Calculated results with some random noise added

[approximate HSE06] bulk 2H-WSe2, O_Se-Re_W pair (remark: the donor level of Re_W is probably too deep): binding energy, neutral complex from neutral partners = -0.25 eV
[approximate HSE06] diamond, Sn in place of one C atom beside a N atom occupying a C site: energy released by the reaction N_C(0) + Sn_C(0) → N_C–Sn_C(0) = 1.36 eV
[approximate HSE06] HfZrO4 (Pc), first-neighbour pair formed by the V_O defect and a single W atom replacing Hf, an ordered alloy (remark: some electrons of W_Hf–v_O(-4) may be the host's own; some electrons of W_Hf(-3) may be the host's own): binding energy (positive if they attract) (W_Hf(-3) + v_O(-1) → W_Hf–v_O(-4)) = 1.58 eV
[approximate HSE06] silicon, Sn on Si's site next to a vacancy of Si: fixed-charge binding energy for Sn_Si(0) + v_Si(-1) → Sn_Si–v_Si(-1) = 1.13 eV
[approximate HSE06] cubic InP (F-43m), substitutional Mg on the In site as a nearest neighbour of the Cd_In substitutional defect (remark: the host may rearrange around Cd_In–Mg_In(0)): binding energy of the neutral pair = -0.2 eV
[approximate HSE06] h-BN (P63/mmc), C on N's site next to interstitial H: binding energy for E_F pinned at the valence band's top = 0.84 eV
[approximate HSE06] monoclinic ZrO2, aluminum replacing a zirconium atom next to a Mg_Zr substitution (remark: the host may rearrange around Al_Zr–Mg_Zr(0)): binding energy in the neutral charge state = 1.22 eV
[approximate HSE06] beta-Si3N4 (P63/m), nearest-neighbor pair of C substituting for N and a B atom occupying a Si site: binding energy of the pair in charge state +1 = 1 eV
[approximate HSE06] wurtzite ZnO (P63mc), S on O's site next to interstitial Zn: binding energy (positive if they attract) (S_O(0) + Zn_i(+2) → S_O–Zn_i(+2)) = 0.45 eV
[approximate HSE06] In0.5Ga0.5As, with In and Ga in alternate (001) planes (the real alloy is mostly random), substitutional carbon on the arsenic sublattice next to substitutional zinc on the gallium sublattice: binding energy (positive if they attract) (Fermi level at the valence band's top) = -0.19 eV
[approximate HSE06] zinc-blende GaP, Cd-on-Ga substitution paired with one Si atom in place of a host Ga atom at nearest-neighbour distance: binding energy at E_F = the conduction band's bottom = 0.31 eV
[approximate HSE06] HfO2 (Pca21), Ti replacing a Hf atom paired with the O vacancy: binding energy (positive if they attract) (Ti_Hf(0) + v_O(+2) → Ti_Hf–v_O(+2)) = 1.11 eV
[approximate HSE06] β-Ga2O3, extra, interstitial gallium atom beside substitutional carbon on the oxygen sublattice (remark: C_O–Ga_i(+6) may not be converged): charge-conserving binding energy for C_O(+3) + Ga_i(+3) → C_O–Ga_i(+6) = -1.43 eV
[approximate HSE06] crystalline InGaZnO4, with Ga and Zn ordered in rows, Mg on Zn's site next to W on In's site: binding energy associated with Mg_Zn(0) + W_In(+1) → Mg_Zn–W_In(+1) = -0.15 eV
[approximate HSE06] tetragonal SrTiO3, Sc on the Ti site beside substitutional Sc on the Ti sublattice (remark: sensitive to the host's soft mode; the perfect host can distort, which the reference lacks): association energy for Sc_Ti(-1) + Sc_Ti(-1) + 2 h⁺ → Sc_Ti–Sc_Ti(0) = 0.26 eV
[approximate HSE06] wurtzite AlN, complex of Ge on the Al site and Sc in place of one Al atom: binding energy (positive if they attract) (between neutral defects) = 0.62 eV
[approximate HSE06] HfSiO4 (I41/amd), nearest-neighbour configuration of N occupying one O site and the P_Si substitutional defect (remark: N_O–P_Si(+6) may not be converged; the host may rearrange around N_O–P_Si(+6); N_O(+5) may not be converged; the host may rearrange around N_O(+5)): pair binding energy (N_O(+5) + P_Si(+1) → N_O–P_Si(+6)) = -1.44 eV
[approximate HSE06] zinc-blende GaAs (F-43m), first-neighbour pair formed by a vacancy on the Ga sublattice and one C atom in place of a host As atom (remark: C_As–v_Ga(0) can rearrange into a lower defect; the host may rearrange around C_As–v_Ga(0); C_As–v_Ga can rearrange into a lower defect; v_Ga can rearrange into a lower defect): binding energy (positive if they attract) (Fermi level at the valence band's top) = 0.14 eV
[approximate HSE06] wurtzite GaN, C on N's site next to Mn on Ga's site: association energy for C_N(-1) + Mn_Ga(-1) → C_N–Mn_Ga(-2) = -1.42 eV
[approximate HSE06] diamond-cubic Ge, Si substituting for Ge immediately neighbouring interstitial H: binding energy of the neutral pair = 0.39 eV
[approximate HSE06] theta-Al2O3, Hf at an Al site next to substitutional Hf on the Al sublattice (remark: the host may rearrange around Hf_Al–Hf_Al(-2)): binding energy (positive if they attract) (Hf_Al(-1) + Hf_Al(-1) → Hf_Al–Hf_Al(-2)) = 0.77 eV
[approximate HSE06] A-type La2O3, aluminum in place of one lanthanum atom next to nitrogen in place of one oxygen atom: binding energy (Fermi level at mid-gap) = 0.39 eV
[approximate HSE06] 4H-silicon carbide (P6_3mc, no. 186), substitutional vanadium impurity at the Si site paired with a substitutional Ga impurity at the Si site: binding energy (positive if bound) for neutral defects = 1.78 eV
[approximate HSE06] B1 MgO, F on O's site next to N on O's site: neutral complex dissociation energy = 4.54 eV